Machine-learning estimates, not calculations

We ran ML-predicted r2SCAN+rVV10 on orthorhombic Ir2Si(010) on cubic Ba3SnO(100) and found that its work of separation is 2.07 J/m^2.
When hexagonal Ru(0001) on monoclinic Al2Ge2O7(11-1) is calculated with ML-predicted r2SCAN+rVV10 (remark: this method failed a lab check: work of separation), the work of separation is 1.25 J/m^2.
When rhombohedral Zr3O(11-23) on cubic CoSi(100) is calculated with ML-predicted r2SCAN+rVV10, the work of separation is 4.14 J/m^2.
When cubic GaN(111)A on rhombohedral ScCl3(0001) is calculated with ML-predicted r2SCAN+rVV10, the work of separation is 1.37 J/m^2.
We ran ML-predicted r2SCAN+rVV10 on cubic CoSi2(110) on cubic Gd2O3(110) (remark: this method failed a lab check: work of separation) and found that its work of separation is 1.55 J/m^2.
We ran ML-predicted r2SCAN+rVV10 on F-43m CdTe(100) on Pn-3m SiC2N4(110) and found that its work of separation is 0.27 J/m^2.
We ran ML-predicted r2SCAN+rVV10 on P-3m1 Mg3Sb2(10-11) on Pnma BaI2(001) and found that its work of separation is 0.4 J/m^2.
We ran ML-predicted r2SCAN+rVV10 on R-3m Bi(0001) on Pnma Ni2Ge(101) and found that its work of separation is 1.14 J/m^2.